Values estimated by a neural network for real and hypothetical materials (not calculations).

[ML-r²SCAN] NpMg2Bi (P4/mmm): formation energy = -0.30 eV per atom
[ML-r²SCAN] rhombohedral Mg2Al17 (10-14) surface (R-3m): surface energy = 0.82 J/m²
[ML-r2SCAN+rVV10] amorphous 49.5TiO2-47.4ZrO2-3.1Nb2O5 (mol%) (remark: a learned potential made the glass): Young's modulus = 129 GPa
[ML-HSE] Mo2ZrI4F2 (C2/m): estimated band gap = 1.70 eV
[ML-r²SCAN] monoclinic Cr(N3)2 (P21/m): electronic permittivity by r2SCAN = 5.39
[ML-r2SCAN+rVV10] Nb3Ge (110) [Pm-3n]/PtGe (001) [Pnma] interface (remark: this method failed a lab check): work of separation = 4.07 J/m²
[ML-r2SCAN+rVV10] CaLaIn3S7 (Cmm2), (120) surface: surface energy = 0.68 J/m²
[ML-r2SCAN+rVV10 with HSE06 band edges] R3m InSe(0001) on F-43m AlP(100): valence offset (film less substrate) = -0.40 eV
[ML-r²SCAN] BaDy2CuO5 (P1): hole mass = 8.9 m_e
[ML-HSE] MgMnN2 (P21/m): estimated band gap = 1.45 eV
[ML-r²SCAN] tetragonal CaZr4N5 (I4/m), neutral Vac_{Zr}, zirconium-rich environment: formation energy = 3.41 eV
[ML-HSE] LiAl2O2N (Pmc21): estimated band gap = 5.54 eV
[ML-r2SCAN with HSE06 band edges] huntite-type LuAl3(BO3)4, Vac_{O}, growth conditions giving the lowest defect formation energy (remark: further charges may be stable): formation energy with Fermi level in mid gap = 2.06 eV
[ML-r2SCAN+rVV10] Ta (110) in contact with Hf-ended aluminium diboride-structured HfB2 (0001) (remark: this method failed a lab check): work of separation = 4.86 J/m²
[ML-r²SCAN] monoclinic Pd4GaInGe2 (Pm): shear modulus = 44.1 GPa
[ML-r²SCAN] hexagonal AgZn18W17N36 (P-6m2): bulk modulus = 261 GPa